Surrogate-model predictions

We ran estimated r2SCAN+rVV10 on the P6/mmm ThNi₂(10-11)/Cmcm ZrSi(001) interface and found that its work of separation is 3.02 J/m2.
We ran estimated r2SCAN+rVV10 on I41/amd Mo2N(101) on P63/mmc NbSe2(0001) and found that its work of separation is 2.43 J/m2.
We ran estimated r2SCAN+rVV10 on Pd(001) on WB(112) (α-MoB structure) (remark: this method has passed no lab check, and failed one on pairs that react) and found that its work of separation is 4.17 J/m2.
When the P4₂/mnm IrO₂(110)/I4/mmm Ca₄P₂O(001) interface is calculated with estimated r2SCAN+rVV10 (remark: this method failed a lab check: work of separation), the work of separation is 1.68 J/m2.